Estimated by a model fitted to DFT

P42/mnm RuO2(110) on P63/mmc Tm(0001); ML-predicted r2SCAN+rVV10; work of separation 6.02 J/m²
SiS2(010) [Ibam]/AlAs(110) [F-43m] junction; ML-predicted r2SCAN+rVV10; work of separation 0.21 J/m²
MoB2(10-14) [R-3m]/Ag2F(10-10) [P-3m1] junction; ML-predicted r2SCAN+rVV10; work of separation 1.93 J/m²
LaRu2(100) [Fd-3m]/PdSi(011) [Pnma] junction; ML-predicted r2SCAN+rVV10; work of separation 3.32 J/m²